Output of a DFT surrogate for materials that may not exist (not calculations).

| Compound | Method | Remark | Hole barrier from the first layer into the second [eV] |
|---|---|---|---|
| GaAs0.375Sb0.625/ZnS on Si(001) | ML-HSE06 + spin-orbit coupling | this method failed a lab check | 2.33 |
| InxGa1−xAs (x = 0.4375)–CdS1−xSex (x = 0.1875) heterointerface, (001) orientation, at the in-plane lattice constant of InP | ML-HSE06 + spin-orbit coupling | this method failed a lab check | 1.21 |
| Al0.1875Ga0.8125As/In0.4375Al0.5625As on AlP(001) | ML-HSE06 + spin-orbit coupling | this method failed a lab check | 0.05 |
| GaSb/In0.1875Al0.8125As0.625Sb0.375 on AlAs0.375Sb0.625(001) | ML-HSE06 + spin-orbit coupling | this method failed a lab check | 0.79 |
| GaSb–In0.1875Al0.3125Ga0.5Sb heterointerface, (001) orientation, at the in-plane lattice constant of GaSb | ML-HSE06 + spin-orbit coupling | this method failed a lab check | 0.07 |
| InxGa1−xSb (x = 0.625)–AlxGa1−xSb (x = 0.0625) heterointerface, (001) orientation, at the in-plane lattice constant of InAs | ML-HSE06 + spin-orbit coupling | this method failed a lab check | 0.23 |
| InxAl1−xAs (x = 0.0625)–InxGa1−xAs (x = 0.0625) heterointerface, (001) orientation, at the in-plane lattice constant of InP | ML-HSE06 + spin-orbit coupling | this method failed a lab check | -0.53 |
| Al0.1875Ga0.8125As0.9375Sb0.0625–AlAs1−xSbx (x = 0.3125) heterointerface, (001) orientation, at the in-plane lattice constant of In0.125Ga0.875As | ML-HSE06 + spin-orbit coupling | this method failed a lab check | 0.01 |
| In0.3125Ga0.6875Sb/In0.3125Al0.6875As on In0.75Al0.25As(001) | ML-HSE06 + spin-orbit coupling | this method failed a lab check | 1.09 |
| InxGa1−xAs (x = 0.125)–InAs1−xPx (x = 0.5) heterointerface, (001) orientation, at the in-plane lattice constant of GaAs | ML-HSE06 + spin-orbit coupling | this method failed a lab check | -0.01 |
| InxAl1−xP (x = 0.75)–In0.625Ga0.375As0.1875P0.8125 heterointerface, (001) orientation, at the in-plane lattice constant of GaAs | ML-HSE06 + spin-orbit coupling | this method failed a lab check | -0.23 |
| Si0.8125Ge0.15625Sn0.03125–Si heterointerface, (001) orientation, at the in-plane lattice constant of CdS | ML-HSE06 + spin-orbit coupling | this method failed a lab check | 0.11 |
| In0.3125Ga0.6875As/AlAs0.0625Sb0.9375 on AlSb(110) | ML-HSE06 + spin-orbit coupling | this method failed a lab check | 0.11 |
| HgS–Hg0.0625Cd0.9375Se0.875Te0.125 heterointerface, (110) orientation, at the in-plane lattice constant of CdTe | ML-HSE06 + spin-orbit coupling | this method failed a lab check | 0.17 |
| AlSb–AlAs1−xSbx (x = 0.6875) heterointerface, (110) orientation, at the in-plane lattice constant of ZnSe0.3125Te0.6875 | ML-HSE06 + spin-orbit coupling | this method failed a lab check | 0.30 |
| In0.375Ga0.625As/In0.25Al0.375Ga0.375As on Zn0.3125Cd0.6875Se(001) | ML-HSE06 + spin-orbit coupling | this method failed a lab check | 0.17 |
| Si0.8125Ge0.1875/In0.875Al0.125As on AlAs0.6875Sb0.3125(001) | ML-HSE06 + spin-orbit coupling | this method failed a lab check | 0.04 |
| Si1−xGex (x = 0.25)–Si1−xGex (x = 0.84375) heterointerface, (001) orientation, at the in-plane lattice constant of Ge | ML-HSE06 + spin-orbit coupling | this method failed a lab check | -0.31 |
| GaSb/AlAs0.875Sb0.125 on InP(001) | ML-HSE06 + spin-orbit coupling | this method failed a lab check | 1.14 |
| CdxMg1−xSe (x = 0.125)–InxAl1−xAs (x = 0.375) heterointerface, (110) orientation, at the in-plane lattice constant of InP | ML-HSE06 + spin-orbit coupling | this method failed a lab check | -1.50 |
| Ge1−xSnx (x = 0.09375)–In0.3125Al0.6875As0.875P0.125 heterointerface, (001) orientation, at the in-plane lattice constant of Ge | ML-HSE06 + spin-orbit coupling | this method failed a lab check | 1.09 |
| ZnS1−xTex (x = 0.9375)–InxAl1−xAs (x = 0.6875) heterointerface, (110) orientation, at the in-plane lattice constant of InP | ML-HSE06 + spin-orbit coupling | this method failed a lab check | 0.10 |
| GaAs1−xSbx (x = 0.75)–MgSe heterointerface, (110) orientation, at the in-plane lattice constant of GaAs | ML-HSE06 + spin-orbit coupling | this method failed a lab check | 2.54 |
| InxGa1−xP (x = 0.4375)–Al0.75Ga0.25As0.5Sb0.5 heterointerface, (001) orientation, at the in-plane lattice constant of InP | ML-HSE06 + spin-orbit coupling | this method failed a lab check | -0.30 |
| AlxGa1−xN (x = 0.3125)–In0.3125Al0.5625Ga0.125N heterointerface, (0001) orientation, at the in-plane lattice constant of AlN | ML-HSE06 + spin-orbit coupling | this method failed a lab check | -0.38 |
| In0.125Al0.875As0.8125P0.1875–InxAl1−xAs (x = 0.0625) heterointerface, (001) orientation, at the in-plane lattice constant of In0.5Ga0.5As | ML-HSE06 + spin-orbit coupling | this method failed a lab check | -0.02 |
| GaP1−xSbx (x = 0.8125)–ZnSe1−xTex (x = 0.875) heterointerface, (001) orientation, at the in-plane lattice constant of In0.4375Ga0.5625As | ML-HSE06 + spin-orbit coupling | this method failed a lab check | 0.68 |
| In0.625Al0.375As/In0.5Al0.5As0.8125P0.1875 on GaAs(001) | ML-HSE06 + spin-orbit coupling | this method failed a lab check | 0.23 |
| Si1−xGex (x = 0.625)–Si1−xGex (x = 0.78125) heterointerface, (001) orientation, at the in-plane lattice constant of Si0.25Ge0.75 | ML-HSE06 + spin-orbit coupling | this method failed a lab check | -0.12 |
| Hg0.4375Zn0.5625S0.5Se0.5–AlP heterointerface, (001) orientation, at the in-plane lattice constant of GaP | ML-HSE06 + spin-orbit coupling | this method failed a lab check | 0.40 |
| GaAs1−xSbx (x = 0.8125)–In0.625Al0.375As0.5Sb0.5 heterointerface, (001) orientation, at the in-plane lattice constant of GaSb | ML-HSE06 + spin-orbit coupling | this method failed a lab check | 0.35 |
| Al0.6875Ga0.3125As0.1875Sb0.8125–In0.1875Al0.0625Ga0.75As0.125Sb0.875 heterointerface, (001) orientation, at the in-plane lattice constant of GaSb | ML-HSE06 + spin-orbit coupling | this method failed a lab check | -0.32 |